# Approximate values from a learned model for possibly hypothetical materials (not calculations)

Task: estimate the ML-r2SCAN+rVV10 result for amorphous Ta51Sc26Hf18Si5 oxide (remark: a learned potential made the glass).
Answer: density 7.1 g/cm³

Task: estimate the ML-r2SCAN+rVV10 result for a-Ba48Sb35Se17 (at.%) (remark: a learned potential made the glass).
Answer: density 5.3 g/cm³

Task: estimate the ML-r²SCAN result for amorphous Fe90P5C5 (remark: a learned potential made the glass).
Answer: density 7.4 g/cm³

Q: What does ML-r²SCAN give for Co65Zr19B16 metallic glass (at.%) (remark: a learned potential made the glass)?
A: The density is 7.9 g/cm³.